Crystal  Space group  System  Theory  Remark  Result
W21Sn7CuZn15  P4/mbm  -  ML-DFT-r2SCAN  -  ε_2 at 0.75 eV excluding the intraband (Drude) term 44.7
WNb5Ta2  I4/mmm  -  ML-DFT-r2SCAN  -  atomization energy per atom with SOC 6.83 eV per atom
SnAl12Ca2Te21  P-1  -  ML-DFT-r2SCAN  -  non-SOC r2SCAN band gap 1.82 eV
V3Sn2KO9  P63/mmc  -  ML-r2SCAN+U  -  widest phononic band gap 46 1/cm
Th2RbSe6  Immm  -  ML-r2SCAN+rVV10  -  minimum plasma frequency 0.04 eV
AlTaPd2  Fm-3m  neutral Pd vacancy, Pd-rich  ML-DFT-r2SCAN  -  unrelaxed formation energy E_f 1.91 eV
CaVOF4  Fdd2  -  ML-r2SCAN+U and HSE06  -  ionic dielectric constant ε_ion 5.4
In2Sc2ZrAs  Pmmm  -  ML-DFT-r2SCAN  -  solar energy absorption of an opaque layer 46.8 %
YHf9MnRh4C8  P1  -  ML-DFT-r2SCAN  -  universal anisotropy index A^U 0.271
PuScI2Br5  P4322  -  ML-r2SCAN+rVV10 shifted to the HSE06 gap  -  RI (long-wavelength limit) 2.18
Fe17O21N3  P1  -  ML-DFT-r2SCAN  -  magnitude of d_h 0.44 pC/N
amorphous Co81W15Si4  -  -  ML-DFT-r2SCAN  a learned potential made the glass  mean coordination number ⟨r⟩ 12.6
Zn2IrLa8  C2/m  -  ML-DFT-r2SCAN  -  electron spin polarisation at ε_F 3 %
C12H14O4Zn  Cc  -  ML-r2SCAN+rVV10 shifted to the HSE06 gap  -  Abbe value 42.5
SnNi5Mg2Pr3  Cmcm  -  ML-DFT-r2SCAN  -  reflectance at a wavelength of 650 nm 58.5 %
TiNi6Cu  P4/mmm  -  ML-DFT-r2SCAN  -  LSPR quality factor −ε′/ε″ (λ = 633 nm) 0.28